Surrogate-model predictions

Within ML-estimated r²SCAN+rVV10, a film of hexagonal NbSi2 (10-10) on cubic BaSnO3 (110) (remark: this method failed a lab check: work of separation) is found to have a work of separation of 2.56 J/m². a film of cubic NbIr3 (110) on cubic LaSb (100) was studied in ML-estimated r²SCAN+rVV10, where its work of separation equals 3.02 J/m². Within ML-estimated r²SCAN+rVV10, a film of cubic CuAu3 (110) on cubic CdTe (110) (remark: this method failed a lab check: work of separation) is found to have a work of separation of 1.06 J/m². a film of orthorhombic PtGe2 (110) on orthorhombic ThSe2 (101) was studied in ML-estimated r²SCAN+rVV10 (remark: this method failed a lab check: work of separation), where its work of separation equals 0.58 J/m².